Surrogate-model predictions

According to ML-r²SCAN+rVV10, P63/mmc Ti2GaC(0001) on Cmcm ScGe2(010) has an interface separation energy of 4.77 J m⁻². According to ML-r²SCAN+rVV10, B2 VTc(111) grown on bcc Cs(111) has an interface separation energy of 0.89 J m⁻². At the ML-r²SCAN+rVV10 level, η′-Cu6Sn5(001) grown on hexagonal LaGa2(0001) shows an interface separation energy of 2.29 J m⁻². According to ML-r²SCAN+rVV10, hexagonal Sr(10-10) grown on bcc V(100) has an interface separation energy of 1.53 J m⁻². At the ML-r²SCAN+rVV10 level, orthorhombic Pd7Se4(010) grown on α-CdP2(100) (remark: this method failed a lab check: work of separation) shows an interface separation energy of 1.55 J m⁻². At the ML-r²SCAN+rVV10 level, tetragonal NbAs(001) grown on orthorhombic BaI2(100) (remark: this method failed a lab check: work of separation) shows an interface separation energy of 0.75 J m⁻². At the ML-r²SCAN+rVV10 level, Im-3m W(110) on R-3c Al6Ge5(10-11) (remark: this method failed a lab check: work of separation) shows an interface separation energy of 3.35 J m⁻². At the ML-r²SCAN+rVV10 level, B2 TbMg(111) grown on rhombohedral HgIn(01-12) shows an interface separation energy of 2.26 J m⁻².